Estimated by a model fitted to DFT

ML-estimated HSE06 run on α-quartz SiO2, complex of hafnium in place of one silicon atom and potassium substituting for silicon finished: fixed-charge binding energy (q = -2) = 0.6 eV
surrogate HSE06 run on wurtzite AlN (P63mc), Fe on Al's site next to Mn on Al's site (remark: shallow levels aren't counted) finished: transition level above valence band (-1/-2) = 4.06 eV
ML-predicted HSE06 run on orthorhombic Si2N2O, Ga on Si's site next to Te on N's site finished: binding energy at E_F = the conduction band's bottom = -0.24 eV
estimated r2SCAN run on Si, Si-site As with an adjacent Si vacancy in the -2 charge state, diamond-cubic finished: activation energy for migration = 1.12 eV
ML-predicted HSE06 run on monoclinic HfO2, K_Hf-S_O pair (remark: shallow levels aren't counted) finished: energy of the +3/+1 transition above the valence band top = 1.68 eV
estimated r2SCAN run on SrTiO3, N(i) with charge +5, tetragonal finished: diffusion barrier = 1.41 eV
ML-predicted DFT-HSE06 run on 4H-SiC (P6_3mc), vanadium in an interstitial position neighboring a Cd substitutional on Si (remark: shallow levels aren't counted) finished: transition level above valence band (0/-1) = 2.41 eV
ML-HSE06 run on 2H-WSe2 (P63/mmc), Ge_W-Lu_W pair (remark: shallow levels aren't counted) finished: transition level above valence band (-2/-3) = 1.15 eV